Learned estimates of DFT results for materials that may not exist (not simulated directly)

We ran ML-r2SCAN+rVV10 on C8H20Br4N2Zn in P2_1/c and found that its hole density of states mass is 7.7 m_e.
When C16H20N8O8Ge in P-1 is calculated with ML-r2SCAN+rVV10, the hole density of states mass is 10.4 m_e.
When NaPaN2 (sodium protactinium nitride) in I4_1/amd is calculated with ML-r2SCAN meta-GGA, the hole density of states mass is 2.58 m_e.
When Sc2S3 (scandium sulfide) in Pnma is calculated with ML-r2SCAN meta-GGA, the hole density of states mass is 0.84 m_e.